Estimates, from a fitted model

For each compound: ML-estimated refractive index n; ML-estimated enthalpy of formation from the elements [eV per atom]; ML-estimated hardness [GPa]; ML-estimated shear modulus [GPa]
TbInS₃: 2.77 -1.53 2.8 31.1
Na₂InH₄BrO₄: 1.62 -1.47 1.2 15.9
MnV2Ga2Ni4O14: 2.19 -1.91 8 64
Ca₁.₀₁Sn₁.₀₁Fe₀.₀₁Si₀.₉₈S₄.₈₅Se₀.₁₅: 2.40 -1.10 2.2 19.0
CaSn(DyO₃)₂: 1.96 -3.26 8 75
Rb₂Fe₂S₃O₁₂: 1.62 -1.81 3.7 27.0
CaAs4Se11: 3.12 -0.32 1.0 10.7
Mn₂C₂H₈Se₃O₁₂: 1.69 -1.18 1.7 15.0
Cs2Mg2S3O12: 1.55 -2.19 3.2 23.6
Na0.5K0.5I: 1.73 -1.59 0.14 7.0
K2Zn2Se3O12: 1.64 -1.32 2.8 20.3
Ge₂Se₅Tm₂: 3.42 -1.21 2.1 25.9
DyCrO₄I: 2.11 -2.46 7.1 44.7
K₂NiBr₄H₄O₂: 1.69 -1.23 1.1 8.5
KLi₂Al₂P₃O₁₂: 1.59 -2.90 9 58
Al₀.₂In₀.₈As: 3.42 -0.36 4.2 30.9